AcAu₄C₇Ge₄Ti₁₆ (P2₁/c, #14); ML-r²SCAN (remark: probably metallic, and in good metals electrons carry most of the heat); glass limit of κ_lat 1.12 W m-1 K-1
FeHfMnNi (F4̄3m, #216); ML-r²SCAN (remark: probably metallic, and in good metals electrons carry most of the heat); glass limit of κ_lat 0.98 W m-1 K-1
FeTe₆ThY₂ (Pnma, #62); ML-r2SCAN+rVV10; glass limit of κ_lat 0.424 W m-1 K-1
RhTa (Cmcm, #63); ML-r²SCAN (remark: probably metallic, and in good metals electrons carry most of the heat); glass limit of κ_lat 0.84 W m-1 K-1
MnNi₄Pt₂ (C2/m, #12); ML-r²SCAN (remark: probably metallic, and in good metals electrons carry most of the heat); glass limit of κ_lat 1.03 W m-1 K-1
Sb₂₄Sc₅ (I4̄3m, #217); ML-r²SCAN (remark: probably metallic, and in good metals electrons carry most of the heat); glass limit of κ_lat 0.432 W m-1 K-1
H₈InKN₄ (P2₁, #4); ML-r2SCAN+rVV10; glass limit of κ_lat 0.750 W m-1 K-1
CoMnO₈P₂Sr (P1̄, #2); ML-r2SCAN+U; glass limit of κ_lat 1.28 W m-1 K-1
In₅LaLiNi₂Tl (Immm, #71); ML-r²SCAN (remark: probably metallic, and in good metals electrons carry most of the heat); glass limit of κ_lat 0.538 W m-1 K-1
BaCuLaTe₃ (Pnma, #62); ML-r²SCAN; glass limit of κ_lat 0.365 W m-1 K-1
In₈Mg₆Zn₄Zr₉ (Cmcm, #63); ML-r²SCAN (remark: probably metallic, and in good metals electrons carry most of the heat); glass limit of κ_lat 0.773 W m-1 K-1
Ge₂IrPdSi₂ (P4mm, #99); ML-r²SCAN (remark: probably metallic, and in good metals electrons carry most of the heat); glass limit of κ_lat 0.822 W m-1 K-1
Os₃V₂Y (P4/mmm, #123); ML-r²SCAN (remark: probably metallic, and in good metals electrons carry most of the heat); glass limit of κ_lat 0.93 W m-1 K-1
Bi₂La₃Rh (I4/mmm, #139); ML-r2SCAN+rVV10 (remark: probably metallic, and in good metals electrons carry most of the heat); glass limit of κ_lat 0.368 W m-1 K-1
AlRhRu₂Sc₄ (R3̄m, #166); ML-r²SCAN (remark: probably metallic, and in good metals electrons carry most of the heat); glass limit of κ_lat 0.95 W m-1 K-1
BaF₅Ga (P2₁2₁2₁, #19); ML-r²SCAN; glass limit of κ_lat 0.826 W m-1 K-1